Note: every value here is a machine-learned estimate of the named method's result; none was calculated or measured. Some random noise has been added.

We report the estimated HSE06 defect binding energy (pair and separate parts all uncharged, positive means bound) for the S interstitial adjacent to Hf on the Si sublattice in SiGe as 1.6 eV.
The estimated HSE06 total cluster binding energy for the vacancy-centred GaB3V cluster in germanium (remark: all defects neutral) is 0.7 eV.
Evaluating the attachment energy (one extra neutral interstitial joining a neutral cluster, positive if bound) for an extra H atom between lattice sites trapped by the vacancy-dopant cluster Ga3V in Si with estimated HSE06 gives 2.79 eV.
Checked the estimated HSE06 defect-defect binding energy for the Zn_i defect and Ga occupying one Si site side by side in SiGe (F-43m) (remark: all defects neutral) and got 1.78 eV.
The predicted defect-pair binding energy (all species neutral, positive for attraction) for Ge with the S_i defect sitting right next to one H atom in place of a host Ge atom, using estimated HSE06, is 2.5 eV.
For reference, the estimated HSE06 pair binding energy for germanium containing an extra Au atom between lattice sites and substitutional Se on the Ge site as nearest neighbours (remark: all defects neutral) is 1.1 eV.
The estimated HSE06 data give the defect-pair binding energy for SiGe with Ta on the Si sublattice sitting right next to an interstitial Ni atom (remark: all defects neutral) as 0.9 eV.
